ML estimates for materials that may not exist (not first-principles results)

Calculations on rhombohedral Tm₂Fe₃Pd (R3̄m, no. 166) with ML-DFT (r2SCAN) yield an interband ε2 (1.25 eV) of 33.4.

Calculations on tetragonal Ba₁₅Sn₅Pd₂Au₆ (P4/mbm, no. 127) with ML-DFT (r2SCAN) yield an interband ε2 (1.25 eV) of 16.5.

Calculations on cubic Sc₂Mn₆Fe₂Ge (F4̄3m, no. 216) with ML-DFT (r2SCAN) yield an interband ε2 (1.25 eV) of 37.2.

With ML-DFT (r2SCAN), we obtain for orthorhombic Sr₂PdGe₃ (Pmm2, no. 25) an interband ε2 (1.25 eV) of 12.4.

With ML-DFT (r2SCAN), we obtain for hexagonal Ca₃RePd₂Sn₃ (P6̄2m, no. 189) an interband ε2 (1.25 eV) of 24.2.

Calculations on tetragonal Ba₂YNi₄Ge₃ (P4̄m2, no. 115) with ML-DFT (r2SCAN) yield an interband ε2 (1.25 eV) of 20.1.

Calculations on monoclinic Ta₆NbMo₂ (C2/m, no. 12) with ML-DFT (r2SCAN) yield an interband ε2 (1.25 eV) of 22.7.

Calculations on tetragonal Mg₆AuZn (I4/mmm, no. 139) with ML-DFT (r2SCAN) yield an interband ε2 (1.25 eV) of 45.9.

With ML-r2SCAN+rVV10, we obtain for Sm2BiRh (P4/nmm) an interband ε2 (1.25 eV) of 20.0.

With ML-DFT (r2SCAN), we obtain for orthorhombic Sr₃Zn₃Ru₈ (Immm, no. 71) an interband ε2 (1.25 eV) of 31.9.

With ML-DFT (r2SCAN), we obtain for trigonal SrMgCu₂Zn₂ (P3̄m1, no. 164) an interband ε2 (1.25 eV) of 20.3.

With ML-DFT (r2SCAN), we obtain for Ag3Au2Ti (Pmm2) an interband ε2 (1.25 eV) of 31.2.

With ML-DFT (r2SCAN), we obtain for tetragonal ScRhIn₂ (P4/mmm, no. 123) an interband ε2 (1.25 eV) of 20.7.

With ML-r2SCAN+rVV10, we obtain for hexagonal Ba₂Sr₂W₃O₁₂ (P6̄m2, no. 187) an interband ε2 (1.25 eV) of 0.86.

With ML-DFT (r2SCAN), we obtain for hexagonal Ru₃Al₂Ge (P6₃/mmc, no. 194) an interband ε2 (1.25 eV) of 24.4.

With ML-DFT (r2SCAN), we obtain for orthorhombic GdNiIn (Pmmm, no. 47) an interband ε2 (1.25 eV) of 26.0.

Calculations on monoclinic SrMg₃Pd (P2₁/m, no. 11) with ML-DFT (r2SCAN) yield an interband ε2 (1.25 eV) of 24.1.

With ML-DFT (r2SCAN), we obtain for cubic TiPtCuIn (F4̄3m, no. 216) an interband ε2 (1.25 eV) of 39.0.

With ML-DFT (r2SCAN), we obtain for orthorhombic U₂Rh₃Si₅ (Ibam, no. 72) an interband ε2 (1.25 eV) of 28.4.

With ML-DFT (r2SCAN), we obtain for rhombohedral Al₂Rb₅N₃ (R3̄m, no. 166) an interband ε2 (1.25 eV) of 1.08.

With ML-DFT (r2SCAN), we obtain for cubic Co₂AuGe (Fm3̄m, no. 225) an interband ε2 (1.25 eV) of 32.7.

With ML-DFT (r2SCAN), we obtain for cubic SrY₃Lu₃ZnIn (Pm3̄m, no. 221) an interband ε2 (1.25 eV) of 30.0.

Calculations on cubic CrCoIrNi (F4̄3m, no. 216) with ML-DFT (r2SCAN) yield an interband ε2 (1.25 eV) of 49.8.

With ML-DFT (r2SCAN), we obtain for Ca5Pd2Ge5 (C2/m) an interband ε2 (1.25 eV) of 16.5.

With ML-DFT (r2SCAN), we obtain for Nb2Ni2Mo3 (C2/m) an interband ε2 (1.25 eV) of 48.0.

With ML-DFT (r2SCAN), we obtain for Al5ZnGa4Co3Sn2 (I4/mmm) an interband ε2 (1.25 eV) of 29.0.

Calculations on tetragonal Hf₂SiAs₃ (P4̄m2, no. 115) with ML-DFT (r2SCAN) yield an interband ε2 (1.25 eV) of 17.5.

With ML-DFT (r2SCAN), we obtain for rhombohedral Ta₃Cu₂Al₇ (R3̄m, no. 166) an interband ε2 (1.25 eV) of 31.9.

With ML-DFT (r2SCAN), we obtain for orthorhombic Y₄Sc₅GaSbRh₇ (Immm, no. 71) an interband ε2 (1.25 eV) of 27.4.

Calculations on tetragonal ScBe₉Si₃ (I4/mcm, no. 140) with ML-DFT (r2SCAN) yield an interband ε2 (1.25 eV) of 27.1.

Calculations on monoclinic Y₄ScMg₃ (Cm, no. 8) with ML-DFT (r2SCAN) yield an interband ε2 (1.25 eV) of 24.3.

With ML-DFT (r2SCAN), we obtain for LuRuB2 (Pnma) an interband ε2 (1.25 eV) of 20.2.